These calculated values have been blurred a little, so none is exact

- HfO$_{2}$ [Pca2$_{1}$, orthorhombic], H interstitial defect adjacent to Ta substituting for Hf: approximate HSE06 complex binding energy for Ta$_{Hf}^{+}$ + H$_{i}^{-}$ → (Ta$_{Hf}$-H$_{i}$)$^{0}$ (isolated defects minus complex) 0.79 eV
- wurtzite GaN [P6$_{3}$mc, hexagonal], O substituting for N adjacent to C substituting for N: approximate HSE06 complex binding energy for C$_{N}^{0}$ + O$_{N}^{+}$ → (C$_{N}$-O$_{N}$)$^{+}$ (isolated defects minus complex) 0.27 eV